Surrogate-model predictions for materials that may not exist (not simulated directly)

| Formula | Symmetry | System | Theory | Ionization potential [eV] |
|---|---|---|---|---|
| InNbS₆Tc (0001) | P6₃/m | - | ML-r2SCAN+rVV10 | 6.25 |
| MgSiAsP | I212121 | (012) surface | ML-r2SCAN | 5.38 |